Surrogate-model predictions for real and hypothetical materials (not first-principles results):

CsNpO3 (Pmn21, #31), evaluated at temperature T = 300 K; ML-r²SCAN; isotopically pure lattice thermal conductivity 2.70 W/(m K)
Li2CePuInS5 (P-1, #2); ML-HSE06; estimated band gap 0.79 eV
CsCl-type HoHg (100)/tetragonal PbTiO3 (210) stack; ML-r²SCAN+rVV10 (remark: this method failed a lab check); work of separation 3.53 J/m²
RbInH3 (P-62m); ML-HSE06; estimated band gap 3.11 eV